Machine-learning estimates, not calculations

* cubic YNi2(110) deposited on tetragonal CdSnAs2(110): surrogate r2SCAN+rVV10 (remark: this method failed a lab check: work of separation) W_sep 2.71 J/m^2
* R-3 Ba2BiSbO6(01-12) on I-42d CuAlTe2(001): surrogate r2SCAN+rVV10 W_sep 0.85 J/m^2
* Pa-3 PtP2(110) on Fd-3m Si(100): surrogate r2SCAN+rVV10 W_sep 2.38 J/m^2
* R-3m SnSb2Te4(0001) on Pbcn AlTaO4(001): surrogate r2SCAN+rVV10 W_sep 0.27 J/m^2
* tetragonal TaRu(110) deposited on orthorhombic Cs2P3(111): surrogate r2SCAN+rVV10 (remark: this method failed a lab check: work of separation) W_sep 1.89 J/m^2
* cubic HfW2(100) deposited on cubic MgO(100): surrogate r2SCAN+rVV10 (remark: this method failed a lab check: work of separation) W_sep 1.22 J/m^2
* orthorhombic ZrTe5(010) deposited on hexagonal Hf5Al3N(0001): surrogate r2SCAN+rVV10 W_sep 1.68 J/m^2
* tetragonal AlInAs2(001) [zincblende (100)] deposited on cubic BN(100): surrogate r2SCAN+rVV10 W_sep 1.35 J/m^2
* cubic RaF2(111) deposited on tetragonal Bi2O2Se(101): surrogate r2SCAN+rVV10 W_sep 0.74 J/m^2
* cubic K2S(110) deposited on orthorhombic Sr2SnS4(100): surrogate r2SCAN+rVV10 W_sep 0.57 J/m^2
* hexagonal TaB2(0001) deposited on rhombohedral B6As(0001): surrogate r2SCAN+rVV10 (remark: this method failed a lab check: work of separation) W_sep 4.79 J/m^2
* cubic Al(100) deposited on tetragonal RuO2(110): surrogate r2SCAN+rVV10 W_sep 3.5 J/m^2
* monoclinic TaAs2(10-1) deposited on hexagonal LaSeF(10-14): surrogate r2SCAN+rVV10 (remark: this method failed a lab check: work of separation) W_sep 0.65 J/m^2
* cubic NiSi2(110) deposited on orthorhombic NiSi(001): surrogate r2SCAN+rVV10 W_sep 2.32 J/m^2
* P63/mmc Ti2AlN(0001) on Pm-3m TiIr3(111): surrogate r2SCAN+rVV10 W_sep 5.92 J/m^2
* trigonal Nd2O2Se(01-11) deposited on cubic MnSe(100): surrogate r2SCAN+rVV10 W_sep 1.02 J/m^2